monoclinic Hf$_2$ZnAs (P2$_1$/m, monoclinic) by ML-DFT (r2SCAN) => estimated band gap 0.00 eV
a-Ni$_{54}$Co$_{27}$Si$_{19}$ by ML-DFT (r2SCAN) (remark: a learned potential made the glass) => density 8.09 g/cm³
amorphous SiO$_2$/HfO$_2$ gate stack with 10.9×10¹⁴ cations/cm² in its 50% In–50% Lu oxide dipole layer by ML-DFT (r2SCAN) (remark: a learned potential made the glass; this method failed a lab check; the HfO2 is largely crystalline) => threshold shift -0.171 V
monoclinic Ga$_2$O$_3$(100)/YNbO$_4$(010) heterointerface by ML-r2SCAN+rVV10 with HSE06 band edges => valence offset (film less substrate) 0.46 eV